Machine-learning estimates, not calculations

Within ML-r²SCAN+rVV10, Na (110) on top of K₃Bi (0001) (remark: this method failed a lab check: work of separation) is found to have an ideal work of separation (W_sep) of 0.3 J m-2. Within ML-r²SCAN+rVV10, Ni₂Si (101) on top of MgAu (110) is found to have an ideal work of separation (W_sep) of 2.5 J m-2. P6/mmm VB2(10-11) on P63/mmc NiAs(10-10) was studied in ML-r²SCAN+rVV10, where its ideal work of separation (W_sep) equals 1.8 J m-2. Within ML-r²SCAN+rVV10, YbSi₂ (112̄1) on top of Cu₃Sn (001) is found to have an ideal work of separation (W_sep) of 1.8 J m-2. I-43d Cu15Si4(110) on Cmcm BaPd(010) was studied in ML-r²SCAN+rVV10, where its ideal work of separation (W_sep) equals 1.9 J m-2. Within ML-r²SCAN+rVV10, Rh(001) on TiSi(110) (FeB structure) (remark: this method has passed no lab check, and failed one on pairs that react) is found to have a separation work of 4.8 J m-2. TiAl (001) on top of Rh (110) was studied in ML-r²SCAN+rVV10, where its ideal work of separation (W_sep) equals 5.9 J m-2. HfGe₂ (010) on top of Ti₃AlN (110) was studied in ML-r²SCAN+rVV10, where its ideal work of separation (W_sep) equals 3.8 J m-2. Within ML-r²SCAN+rVV10, MgAu (110) on top of NbSi₂ (101̄0) is found to have an ideal work of separation (W_sep) of 2.2 J m-2. PtSe₂ (0001) on top of TmAu (111) was studied in ML-r²SCAN+rVV10, where its ideal work of separation (W_sep) equals 2.1 J m-2. Within ML-r²SCAN+rVV10, TaN (101̄0) (P6̄m2) on top of LaTe (100) is found to have an ideal work of separation (W_sep) of 1.8 J m-2. MgPSe₃ (0001) on top of HfS₂ (0001) was studied in ML-r²SCAN+rVV10, where its ideal work of separation (W_sep) equals 0.3 J m-2.